# Values estimated by a neural network for known or invented materials

C2/m TaAs2(20-1) on Fm-3m GeTe(100) by ML-r2SCAN+rVV10 with HSE06 band edges (remark: this method failed a lab check) -> n-type Schottky barrier height 0.48 eV
Fm-3m Al(111) on I4/mmm Ca4Sb2O(001) by ML-r2SCAN+rVV10 with HSE06 band edges (remark: this method failed a lab check) -> n-type Schottky barrier height 0.57 eV